A fitted model's guesses for materials that may not exist (not calculations).

When La17Sc6WO36 (P1) is calculated with ML-hybrid DFT (HSE06), the estimated VBM–CBM gap is 2.08 eV.
When C16H24Cl2N2O4 (P-1) is calculated with ML-hybrid DFT (HSE06), the estimated VBM–CBM gap is 4.27 eV.
When Sr3Cu2Cd2P4 (P-3m1) is calculated with ML-hybrid DFT (HSE06), the estimated VBM–CBM gap is 0.85 eV.
When Sc15N17 (P4/nmm) is calculated with ML-hybrid DFT (HSE06), the estimated VBM–CBM gap is 0.00 eV.
We ran ML-hybrid DFT (HSE06) on NaBeSb$_3$F$_{12}$ (No. 36) and found that its estimated VBM–CBM gap is 6.29 eV.
We ran ML-G0W0 with spin-orbit coupling on Li$_2$CdHfF$_8$ (No. 82) and found that its estimated VBM–CBM gap is 10.45 eV.
We ran ML-hybrid DFT (HSE06) on Na$_6$Cr$_2$CoSn$_{15}$ (No. 4) and found that its estimated VBM–CBM gap is 0.11 eV.
We ran ML-hybrid DFT (HSE06) on CsZnInI$_4$ (No. 11) and found that its estimated VBM–CBM gap is 3.48 eV.
When Li$_2$CuFeRh$_4$O$_9$ (No. 8) is calculated with ML-hybrid DFT (HSE06), the estimated VBM–CBM gap is 2.05 eV.
When La$_{17}$Bi$_6$InO$_{36}$ (No. 1) is calculated with ML-hybrid DFT (HSE06), the estimated VBM–CBM gap is 3.70 eV.
When Ca$_5$EuI$_4$ (No. 87) is calculated with ML-hybrid DFT (HSE06), the estimated VBM–CBM gap is 0.21 eV.
When Na2AgPd3F10 (Pna21) is calculated with ML-hybrid DFT (HSE06), the estimated VBM–CBM gap is 0.82 eV.
We ran ML-hybrid DFT (HSE06) on InCrHfS$_3$ (No. 2) and found that its estimated VBM–CBM gap is 0.11 eV.
We ran ML-hybrid DFT (HSE06) on InGeSiAs (Pmn21) and found that its estimated VBM–CBM gap is 0.95 eV.
When PbB$_2$S$_4$ (No. 66) is calculated with an ML model of an optimally tuned hybrid with spin-orbit coupling, the estimated VBM–CBM gap is 2.76 eV.
We ran ML-DD-r2SCANH with spin-orbit coupling on Sc(NH$_3$)$_2$Br$_3$ (No. 159) and found that its estimated VBM–CBM gap is 5.90 eV.